Neural-network predictions for known or invented materials (not simulated directly):

Compound, Symmetry, Theory, Estimated electronic band gap [eV]
B2C8N8Zn, "P-3m1, No. 164", ML-HSE06, 7.52
Hf4PdC3, R-3m, ML-HSE06, 0.00